Formula & Space group & Method & Result \\
\hline
Rb3NaTl2Br6 & C2/m & ML-r2SCAN+rVV10 shifted to the HSE06 gap & birefringence at 589 nm 0.0147 \\
YTi2Ru3 & P4/mmm, #123 & ML-DFT (r2SCAN) & interband ε2 (1 eV) 16.8 \\
Mn2Te2Se & P-3m1 & ML-r2SCAN+rVV10 & interband ε2 (5 eV) 6.31 \\
In2Te2S & Imm2, #44 & ML-r2SCAN+rVV10 & hole density of states mass 1.27 m_e \\